Estimates from a network trained on simulations for materials that may not exist

crystal & space group & system & method & remark & result \\
\hline
Mn$_6$CoIr & Cmmm, #65 & - & ML-r2SCAN & - & absorptive part of the interband relative permittivity at 1 eV 28 \\
Mn$_2$HfTe$_6$ & C2/m, #12 & - & ML-r²SCAN+rVV10 & - & elastic stiffness C13 21 GPa \\
BiMg$_2$O$_2$(NbO$_4$) & Pnma, #62 & - & ML-r²SCAN shifted to the HSE06 gap+SOC & - & c-axis refractive index at 589 nm 2.1 \\
Na$_3$AsS$_3$ & P2$_1$3, #198 & at 300 K & ML-r²SCAN+rVV10 & - & κ-weighted median phonon speed 2.0 km/s \\
SrYLiS$_3$ & Cmcm, #63 & - & ML-r²SCAN+SOC & - & spin splitting Δ$_{CB}$ 0 meV \\
Hf$_9$S$_2$ & I4$_1$/amd, #141 & - & ML-r2SCAN & - & absorptive part of the interband relative permittivity at 1.25 eV 32 \\
Fe$_4$Ru$_2$PtSn & R$\bar{3}$m, #166 & - & ML-r2SCAN & - & Young's modulus 178 GPa \\
AlMo$_4$Se$_8$ & F$\bar{4}$3m, #216 & - & ML-r2SCAN & - & splitting between the lowest CB and the next like-spin CB 0.9 eV \\
SrMnO$_2$ & Pnma, #62 & at 300 K & ML-r2SCAN & - & κ-weighted median phonon speed 2.8 km/s \\
AlHgO(BO3) & Pnma & - & ML-r2SCAN & - & refractive index 2.0 \\
DyNi4Pt & F-43m & - & ML-r2SCAN & 4f moments left out & log-log slope of magnetic moment versus volume 1.4 \\
GdSc2N3 & P-3m1 & - & ML-r2SCAN & - & electron m* (∥ c) 0.3 mₑ \\